Neural-network predictions (not simulated directly):

With ML-r2SCAN with HSE06 band edges, we obtain for a substitutional Ni impurity at the Y site (Ni_{Y}) in Y6SeO12 [R-3] (remark: further charges may be stable) a (0/-) charge transition level below the CBM of 2.33 eV. Calculations on FeCo2Si6 [P3m1] with ML-r²SCAN yield a vib. free energy (200 K) of 47.8 meV/atom.